Estimates from a network trained on simulations:

We ran ML-r²SCAN on WPd/amorphous Al$_2$O$_3$ (remark: a learned potential made the glass; this method failed a lab check) and found that its eWF is 4.57 eV.

When Cu$_3$Be/amorphous HfO$_2$ is calculated with ML-r²SCAN (remark: a learned potential made the glass; this method failed a lab check), the eWF is 3.88 eV.

We ran ML-r²SCAN on HfMn/amorphous Al$_2$O$_3$, interfacial oxygen 7 nm⁻² (remark: a learned potential made the glass; this method failed a lab check) and found that its eWF is 3.80 eV.

When crystalline Mo3AlC4 on amorphous ZrO2 is calculated with ML-r²SCAN (remark: a learned potential made the glass; this method failed a lab check), the eWF is 3.92 eV.